Estimates, from a fitted model

For each compound: ML-estimated band gap [eV]; ML-estimated volume per atom [Å³]
CuLa0.7In0.3S2 (copper lanthanum indium sulfide): 1.89 20.6
CdKAsSe3: 1.96 28.8
Sr3Al2P4 (space group Pnnm): 1.96 24.9
RbInTe2 (rubidium indium telluride): 1.88 36.9
tetragonal GaAgSeTe (space group I-42d, #122): 1.44 26.9
Ba4MgSe5 (barium magnesium selenide): 3.04 32.3
Cu0.83Co0.17SeO3: 2.60 12.87
Cs2PdGeCl6 (space group Pm-3m): 2.16 28.6
C0.98O0.02: 3.77 6.90
Bi1.75Sb0.25Te2.2Se0.8: 0.24 32.1
Ga4PdS8 (gallium palladium sulfide): 2.44 21.8
Cs2WO0.5Cl5.5: 1.26 29.8
Sm4S3O4: 2.61 17.92
orthorhombic Zn3CrN4 (zinc chromium nitride) (space group Pmn21, #31): 1.72 11.50
SrAl1.88In0.12Te4: 2.00 32.8
Al4Ga6Hg5S20: 3.03 22.3